Th2Ga2Fe9GeB (No. 164) by ML-DFT (r2SCAN) -> formation energy with SOC -0.17 eV per atom
LaZnBi2 (No. 129) by ML-r2SCAN+rVV10 -> formation energy with SOC -0.59 eV per atom
NaBiSe2 (No. 166) by ML-r2SCAN+rVV10 -> formation energy with SOC -0.80 eV per atom
TiTaCr2 (No. 123) by ML-DFT (r2SCAN) -> formation energy with SOC 0.06 eV per atom
Lu4Rh7Ge6 (No. 229) by ML-DFT (r2SCAN) -> formation energy with SOC -1.00 eV per atom
Sr3Pa2PuP6 (No. 12) by ML-r2SCAN+rVV10 -> formation energy with SOC -1.45 eV per atom
Sr6DyTaSn2O14 (Cc) by ML-DFT (r2SCAN) -> formation energy with SOC -2.98 eV per atom
La2PtPd3As4 (No. 115) by ML-DFT (r2SCAN) -> formation energy with SOC -1.00 eV per atom